Estimated by a model fitted to DFT

Calculations on inverse perovskite Ti3AlN(110) on top of cubic NaCl(100) with estimated r2SCAN+rVV10 (remark: this method failed a lab check: work of separation) yield a work of separation of 0.96 J/m².

With estimated r2SCAN+rVV10, we obtain for delafossite PtCoO2(11-20) on top of tetragonal Na2HgO2(001) (remark: this method failed a lab check: work of separation) a work of separation of 0.94 J/m².

Calculations on cubic ZrIr3(111) on top of cubic InSb(111)A with estimated r2SCAN+rVV10 (remark: this method failed a lab check: work of separation) yield a work of separation of 2.27 J/m².

With estimated r2SCAN+rVV10, we obtain for tetragonal WSi2(101) on top of tetragonal Ba2ZnN2(101) (remark: this method failed a lab check: work of separation) a work of separation of 0.82 J/m².

With estimated r2SCAN+rVV10, we obtain for Fm-3m Rb2PbCl6(100) on R-3m AgScO2(01-12) a work of separation of 0.4 J/m².

With estimated r2SCAN+rVV10, we obtain for tetragonal BaS3(100) on top of tetragonal CdAs2(100) a work of separation of 0.79 J/m².

Calculations on cubic SrHg(100) on top of orthorhombic ZnSb(001) with estimated r2SCAN+rVV10 (remark: this method failed a lab check: work of separation) yield a work of separation of 1.21 J/m².

Calculations on hexagonal La(0001) on top of cubic AuZn(110) with estimated r2SCAN+rVV10 yield a work of separation of 2.62 J/m².

With estimated r2SCAN+rVV10, we obtain for β-Co(111) on top of NaCl-type InTe(111) a work of separation of 1.78 J/m².

Calculations on tetragonal Pd4S(100) on top of orthorhombic Ni2Si(001) with estimated r2SCAN+rVV10 yield a work of separation of 4.21 J/m².

Calculations on tetragonal Pt2Si(112) on top of tetragonal TiSb2(101) with estimated r2SCAN+rVV10 yield a work of separation of 2.07 J/m².

Calculations on Pm-3m ScRh3(111) on P63/mmc TaS2(0001) with estimated r2SCAN+rVV10 yield a work of separation of 2.57 J/m².

With estimated r2SCAN+rVV10, we obtain for tetragonal SrNb4O6(001) on top of cubic Ag2O(100) (remark: this method failed a lab check: work of separation) a work of separation of 2.05 J/m².

Calculations on orthorhombic BaAg2(112) on top of tetragonal Ag2BaGeS4(110) with estimated r2SCAN+rVV10 (remark: this method failed a lab check: work of separation) yield a work of separation of 1.56 J/m².

Calculations on cubic V3Si(111) on top of orthorhombic HfSi(001) with estimated r2SCAN+rVV10 yield a work of separation of 3.92 J/m².

Calculations on hexagonal MnAs(10-10) on top of tetragonal Pd4Se(001) with estimated r2SCAN+rVV10 yield a work of separation of 2.54 J/m².